Compound	Symmetry	System	Method	Remark	Result
TeO2 bilayer	-	-	ML-r2SCAN+rVV10	this method failed a lab check	separation energy per unit area 0.45 J/m^2
ZnMn2P	Fm-3m, no. 225	-	ML-r2SCAN meta-GGA	-	shear modulus 43 GPa
YS–BeTe (001) interface	-	-	ML-r2SCAN with HSE06 band edges	this method failed a lab check	n-type barrier height 1.8 eV
AcPb2Br2F5	P63/mmc, no. 194	-	ML-r2SCAN+rVV10	-	predicted energy band gap 3.8 eV
YAgTeSe	Cc, no. 9	(010)-oriented surface, from the bulk band edges	ML-HSE06 hybrid DFT	-	ionization energy 5.5 eV
Ba(110) on Ta-ended TaN(0001) (ε-TaN structure)	-	-	ML-r2SCAN+rVV10	this method failed a lab check	interface separation energy 2.3 J/m^2
interface between Mg3Y and a-Al2O3	-	-	ML-r2SCAN meta-GGA	a learned potential made the glass; this method failed a lab check	EWF 3.4 eV
NaKCrO4	P21/m	-	ML-r2SCAN meta-GGA	-	conduction-band effective mass 10 m_0
β-Al0.25In0.25Ga1.5O3/β-Al1.25In0.5Ga0.25O3 heterojunction, strained to β-Al0.75In0.5Ga0.75O3 (001)	-	-	an ML model of a dielectric-dependent hybrid + spin-orbit coupling	this method failed a lab check	Ev(first layer) - Ev(second layer) 0.2 eV
MnAl16O25	R-3m	-	ML-r2SCAN meta-GGA	-	bulk modulus B 228 GPa
Ti2In5–Si (110) interface	-	-	ML-r2SCAN with HSE06 band edges	this method failed a lab check	n-type barrier height 0.5 eV
AgTaO3/CaHfO3 heterojunction, strained to GdScO3 (001)	-	-	an ML model of a dielectric-dependent hybrid + spin-orbit coupling	this method failed a lab check	Ev(first layer) - Ev(second layer) 1.0 eV
interface between crystalline NbTaN2 and a-HfO2, with 4.5 interfacial O atoms per nm²	-	-	ML-r2SCAN meta-GGA	a learned potential made the glass	unrelaxed work of separation 4.8 J/m^2
Sn3SrSe4	Pm-3m, no. 221	-	ML-DFT-LDA	-	ΔHf -0.9 eV atom⁻¹
KNbO3/BaxCa1−xHfO3 (x = 0.5) heterojunction, strained to BaTiO3 (001)	-	-	an ML model of a dielectric-dependent hybrid + spin-orbit coupling	this method failed a lab check	Ec(second layer) - Ec(first layer) 2.7 eV
CaZn4Te5	P3m1	-	ML-DD-r2SCANH with spin-orbit coupling	-	predicted energy band gap 2.0 eV
MnN2H4	P42/nmc, no. 137	-	ML-r2SCAN meta-GGA	without LO-TO splitting	highest optical phonon frequency at Γ 3531 cm⁻¹
Co6YSi4	P-6m2, no. 187	-	ML-r2SCAN meta-GGA	-	plasma energy 2.1 eV
amorphous SiO2/HfO2 with an oxide layer of 75% Ca and 25% Tl	-	-	ML-r2SCAN meta-GGA	a learned potential made the glass; this method failed a lab check; the HfO2 is largely crystalline	ΔVT -0.97 V
amorphous (Al2O3)0.244(MgO)0.372(SiO2)0.346(Y2O3)0.038	-	-	ML-r2SCAN meta-GGA	a learned potential made the glass	predicted band gap including tail states 4.2 eV
amorphous Fe70Si20Al10 oxide	-	-	ML-r2SCAN with HSE06's shift	a learned potential made the glass; this method failed a lab check	predicted Tauc bandgap Eg 4.1 eV
RhSc3C4	R3m, no. 160	-	ML-r2SCAN, quasi-harmonic to first order	-	average linear CTE at 300 K (r2SCAN) 7 ppm/K
Ca2GeO4	Pbam	(111) surface	ML-RPBE	-	RPBE adsorption energy of H 0.3 eV
C12H12P2	P21/c, no. 14	-	ML-r2SCAN+rVV10	-	effective hole mass 5 m_0
YAlO3/BaTiO3 on PrScO3(001)	-	-	an ML model of a dielectric-dependent hybrid + spin-orbit coupling	this method failed a lab check	Ec(second layer) - Ec(first layer) -3.0 eV
GaZnAs3	Pnn2, no. 34	missing arsenic atom (VAs), in the growth environment that most promotes this defect	ML-r2SCAN with HSE06 band edges	further charges may be stable	defect formation energy with EF halfway between the VBM and CBM 2.0 eV
Re2Ba9Si6B3	R-3, no. 148	-	ML-r2SCAN meta-GGA	-	predicted energy band gap 0.0 eV
KTiSe4	Pc	-	ML-r2SCAN meta-GGA	-	optical dielectric constant calculated with r2SCAN 7.9
amorphous (TiO2)0.684(B2O3)0.283(Ta2O5)0.033	-	-	ML-r2SCAN+rVV10	a learned potential made the glass	volumetric mass density 3.4 g/cm^3
Hf2YN4	I-42d, no. 122	-	ML-DFT (PBEsol)	-	shear modulus 79 GPa
La4SbAs2Se	P2/m, no. 10	-	ML-r2SCAN+rVV10	-	predicted energy band gap 0.0 eV
Pm-3m HfRu(110) on R-3 ZnPtF6(01-12)	-	-	ML-r2SCAN+rVV10 with HSE06 band edges	this method failed a lab check	n-type barrier height 1.0 eV